formula; method; band offset VBM(film) − VBM(substrate) [eV]
SrBi2O4(100) on CuInO2(11-20); ML-r2SCAN+rVV10 with HSE06 band edges; -1.3
P-3m1 CaZn2As2(10-11) on R-3m Ba2NF(01-12), fit 3; ML-r2SCAN+rVV10 with HSE06 band edges; 0.6
SnO2(101) on InGaN2(010) [wurtzite (10-10)]; ML-r2SCAN+rVV10 with HSE06 band edges; -1.6
LiC(011) on Ba2TiO4(001); ML-r2SCAN+rVV10 with HSE06 band edges; -0.1
Ar(111) on hexagonal CdSe(11-20); ML-r2SCAN+rVV10 with HSE06 band edges; -4.9
P63/mmc MoSe2(0001) on Fddd Ag2SeO4(001); ML-r2SCAN+rVV10 with HSE06 band edges; 1.2
BAs(110) on Zn2SiSe4(010) [Imma] [spinel (110)]; ML-r2SCAN+rVV10 with HSE06 band edges; 0.4
KF(100) on ZrSe3(001); ML-r2SCAN+rVV10 with HSE06 band edges; -2.2
Fm-3m NaBr(100) on F-43m InP(110); ML-r2SCAN+rVV10 with HSE06 band edges; -2.1
Rb2S(111) on BaS(100); ML-r2SCAN+rVV10 with HSE06 band edges; 0.4
BiScO3(010) on RbYS2(10-14); ML-r2SCAN+rVV10 with HSE06 band edges; -1.2
SrSe(100) on AgInS2(110); ML-r2SCAN+rVV10 with HSE06 band edges; -0.1
BaS3(001) on Na3OCl(110); ML-r2SCAN+rVV10 with HSE06 band edges; -1.2
BiAlO3(11-20) on ZnAl2Te4(100); ML-r2SCAN+rVV10 with HSE06 band edges; -1.9
BaMg2P2(0001) on ScVO4(110); ML-r2SCAN+rVV10 with HSE06 band edges; 3.6
NaI(100) on CaAgAs(10-10); ML-r2SCAN+rVV10 with HSE06 band edges; -3.5